ML estimates for known or invented materials (not first-principles results)

Compound  Symmetry  Theory  Imaginary part of the dielectric constant due to interband transitions at 1 eV
Co2ZnGa  Fm-3m  ML-DFT (r2SCAN)  27.1
FrAu2  P63/mmc  ML-DFT (r2SCAN)  4.24
Mg2Ni2RhGe2  Pmma  ML-DFT (r2SCAN)  34.5
LaZr2P  Pm  ML-r²SCAN+rVV10  34.9
Ca8FePd3Au4  R-3m  ML-DFT (r2SCAN)  32.3
Cu8Zn2Mg  C2/m  ML-DFT (r2SCAN)  7.5
RbMnSe4  P2/m  ML-r²SCAN+rVV10  6.6
Ba2MgPd4Ga3  P-4m2  ML-DFT (r2SCAN)  31.2
YMgCu10  Pmmm  ML-DFT (r2SCAN)  32.1
HoCo4B  P6/mmm  ML-DFT (r2SCAN)  47.6
Au7Al5  P-1  ML-DFT (r2SCAN)  49.9
ZrTi3Al3Mo2  P-3m1  ML-DFT (r2SCAN)  39.6